Neural-network predictions for real and hypothetical materials (not simulated directly)

ML-r²SCAN predicts that Rh$_2$Al$_9$ (Pc) has a hyperbolic spectral bandwidth Δ(ħω) of 0.000 eV. ML-r²SCAN gives Y8MoC3S4O2 (P-6m2) a hyperbolic spectral bandwidth Δ(ħω) of 0.009 eV. ML-r²SCAN gives Zn5Ge (Amm2) a hyperbolic spectral bandwidth Δ(ħω) of 0.000 eV. ML-r2SCAN+rVV10 predicts that Mo₂TeSeS₂ (No. 156) has a hyperbolic spectral bandwidth Δ(ħω) of 0.000 eV. ML-r²SCAN gives Ti2AuAl3 (R-3m) a hyperbolic spectral bandwidth Δ(ħω) of 0.000 eV. ML-r²SCAN predicts that CuAu$_2$SiSe$_4$ (I$\bar{4}$) has a hyperbolic spectral bandwidth Δ(ħω) of 0.000 eV. ML-r²SCAN predicts that Ba2Ag4In3 (Cmce) has a hyperbolic spectral bandwidth Δ(ħω) of 0.000 eV. ML-r²SCAN predicts that SrIn$_6$Sn$_2$ (P$\bar{3}$m1) has a hyperbolic spectral bandwidth Δ(ħω) of 0.000 eV.